Approximate values: calculated results with some random noise added.

For reference, the approximate HSE binding energy (neutral defects, > 0 is attractive) for Zn_Si–H_i in diamond cubic silicon is about 2.33 eV.
Modelling Se_P–Vac_In in zincblende indium phosphide (F-43m, No. 216) (remark: Se_P–v_In can rearrange into a lower defect; v_In(0) can rearrange into a lower defect; the host may rearrange around v_In(0); v_In can rearrange into a lower defect) with approximate HSE, one finds that the binding energy (neutral defects, > 0 is attractive) is 1.8 eV.
Evaluating the binding energy (neutral defects, > 0 is attractive) for Al_Ge–Vac_O in alpha-quartz germanium dioxide with approximate HSE gives about 2.09 eV.
With approximate HSE, the binding energy (neutral defects, > 0 is attractive) for B_Al–Hf_Al in w-aluminum nitride is about 0.58 eV.
What does approximate HSE give for the binding energy (neutral defects, > 0 is attractive) of C on O's site next to Mg on Hf's site in HfZrO4 (Pc, an ordered alloy) (remark: the host may rearrange around Mg_Hf(0))? 5.13 eV.
Next is Si_Zn–Si_Zn in B4 zinc oxide (remark: Si_Zn–Si_Zn(+4) may not be converged), where approximate HSE puts the binding energy (neutral defects, > 0 is attractive) at -2.3 eV.
Approximate HSE binding energy (neutral defects, > 0 is attractive) for S_O–Vac_Si in α-quartz silica: 7.10 eV.
With approximate HSE, the binding energy (neutral defects, > 0 is attractive) for In_Zn–Mg_Zn in wurtzite zinc oxide (P63mc, No. 186) is about 0.1 eV.
As for Mg_Ga–Ga_i in wurtzite gallium nitride (P63mc, No. 186) (remark: Mg_Ga–Ga_i(+2) has rearranged away from the named sites), the binding energy (neutral defects, > 0 is attractive) with approximate HSE comes out at 4.7 eV.
